Surrogate-model predictions:

Calculations on the FeB-structured TiSi(110)–Au(111) interface with ML-r2SCAN+rVV10 (remark: this method failed a lab check) yield an ideal work of separation of 2.42 J/m². With ML-r2SCAN+rVV10, we obtain for the Re-ended rhenium diboride-structured ReB$_{2}$(0001)–Zn(0001) interface (remark: this method failed a lab check) an ideal work of separation of 3.09 J/m². With ML-r2SCAN+rVV10, we obtain for the litharge-structured PbO(001)–NiAl(110) interface (remark: this method failed a lab check) an ideal work of separation of 0.55 J/m². With ML-r2SCAN+rVV10, we obtain for the MnP-structured PtSi(210)–Hf(0001) interface (remark: this method failed a lab check) an ideal work of separation of 3.87 J/m². Calculations on the Mg-ended cubic perovskite-structured KMgF$_{3}$(001)–Ti(0001) interface with ML-r2SCAN+rVV10 (remark: this method failed a lab check) yield an ideal work of separation of 0.88 J/m². With ML-r2SCAN+rVV10, we obtain for Cu3Au(111) on Sr-ended SrHfO3(101) (orthorhombic perovskite structure) (remark: this method failed a lab check) an ideal work of separation of 1.02 J/m². Calculations on the rock salt-structured SrO(110)–Pd(001) interface with ML-r2SCAN+rVV10 (remark: this method failed a lab check) yield an ideal work of separation of 1.64 J/m². Calculations on the rutile-structured RuO$_{2}$(110)–Au(001) interface with ML-r2SCAN+rVV10 (remark: this method failed a lab check) yield an ideal work of separation of 1.34 J/m². With ML-r2SCAN+rVV10, we obtain for the orthorhombic perovskite-structured LaInO$_{3}$(001)–CuAu(101) interface (remark: this method failed a lab check) an ideal work of separation of 1.24 J/m². With ML-r2SCAN+rVV10, we obtain for the cubic perovskite-structured SrMoO$_{3}$(110)–CuZn(110) interface (remark: this method failed a lab check) an ideal work of separation of 1.38 J/m². With ML-r2SCAN+rVV10, we obtain for the berlinite-structured AlPO$_{4}$(10$\bar{1}$2)–Ta(110) interface (remark: this method failed a lab check) an ideal work of separation of 1.47 J/m². With ML-r2SCAN+rVV10, we obtain for the rhombohedral perovskite-structured LaAlO$_{3}$(11$\bar{2}$0)–Al(111) interface (remark: this method failed a lab check) an ideal work of separation of 1.18 J/m². Calculations on the lithium niobate-structured LiTaO$_{3}$(10$\bar{1}$0)–CoAl(110) interface with ML-r2SCAN+rVV10 (remark: this method failed a lab check) yield an ideal work of separation of 1.23 J/m². Calculations on the Ti-ended 211 MAX-structured Ti$_{2}$SC(0001)–Ag(111) interface with ML-r2SCAN+rVV10 (remark: this method failed a lab check) yield an ideal work of separation of 3.25 J/m². With ML-r2SCAN+rVV10, we obtain for the B-ended aluminium diboride-structured ScB$_{2}$(0001)–CuAu(101) interface (remark: this method failed a lab check) an ideal work of separation of 3.39 J/m². Calculations on the wurtzite-structured BeO(10$\bar{1}$0)–Re(0001) interface with ML-r2SCAN+rVV10 (remark: this method failed a lab check) yield an ideal work of separation of 0.88 J/m².